# Neural-network predictions for real and hypothetical materials

Task: estimate the ML-HSE06 hybrid DFT result for ScGa3C3 (P63/mmc).
Answer: predicted Eg 0.66 eV